# Learned estimates of DFT results for materials that may not exist

We ran ML-r2SCAN+rVV10 with HSE06 band edges on a film of hexagonal La(0001) on perovskite GdGaO₃(001) (remark: this method failed a lab check; 4f levels left out) and found that its electron barrier is 1.72 eV.
We ran ML-r2SCAN+rVV10 with HSE06 band edges on orthorhombic GeS(100) deposited on rhombohedral La₂GeI₂(0001) and found that its valence offset (film less substrate) is -0.02 eV.